C4Co9Sn4V3 in Cmcm
functional: ML-DFT (r2SCAN)
bulk modulus B: 173 GPa

Cd3I3Sb in I4132
functional: ML-r²SCAN+rVV10
estimated E_gap: 1.52 eV